Machine-learned estimates follow: all values approximate what the named method would give, and none is a calculation or measurement. Some random noise has been added.

If ML-predicted r²SCAN+rVV10 is used for the Ag(111)/TiN(110) (rock salt structure) stack with 9.9 atoms/nm² of hydrogen between the layers (remark: this method has passed no lab check, and failed one on pairs that react), the resulting relaxed work of separation (impurity left on the energetically preferred surface) is 1.1 J/m^2.
The short answer is that the ML-predicted HSE trap binding energy (last interstitial only, all species neutral, positive if trapped) for Ge containing an extra cobalt atom between lattice sites attached to the vacancy-dopant cluster Sb2V is 2.9 eV.
For reference, the ML-predicted r²SCAN relaxed film-substrate work of separation for Pt(111) bonded to CeO<sub>2</sub>(111) (fluorite structure) with 0.85 ML of fluorine in between (remark: not checked against measurements) is 1.21 J/m^2.
For a vacancy–Fe defect pair ($\mathrm{V_{O}}$–$\mathrm{Fe_{Mg}}$) in rock-salt magnesia, ML-predicted HSE gives the E$_{b}$ for neutral defects (energy released on pairing) as 1.3 eV.
System: In(101) on BaWO<sub>4</sub>(001) (scheelite structure) with sulfur at a dose of 1.3e15 cm^-2 trapped beneath the film (remark: this method failed a lab check: a work of adhesion's change between two substrates); functional: ML-predicted r²SCAN+rVV10; work of separation: 0.3 J/m^2.
Question: For Rh(001) on HfO<sub>2</sub>(100) (polar orthorhombic hafnia structure) with 6.9 magnesium atoms per square nanometre trapped beneath the film (remark: this method failed a lab check: a work of adhesion's change between two substrates), what is the relaxed interfacial work of separation in ML-predicted r²SCAN+rVV10? Answer: 1.5 J/m^2.
For a substitutional tellurium atom at the plane of contact between ScRh<sub>3</sub> (relaxed from COD 2310176) and Si(001) (remark: an idealized interface), the segregation energy (energy change on moving the dopant from inside the semiconductor to its most stable interface site) at the ML-predicted r²SCAN level of theory is about -1.6 eV.
The ML-predicted r²SCAN+rVV10 work of separation for Al-terminated LiAlO<sub>2</sub>(101) (γ-LiAlO2 structure) covered first with 1.3e15 hydrogen atoms per square centimetre and then with Fe(110) (remark: this method failed a lab check: a work of adhesion's change between two substrates) is 0.93 J/m^2.
